Machine-learning estimates, not calculations

We ran surrogate r2SCAN+rVV10 on Ta(100) (Im-3m) on NbRu(101) (P4/mmm) and found that its ideal work of separation is 4.6 J/m2.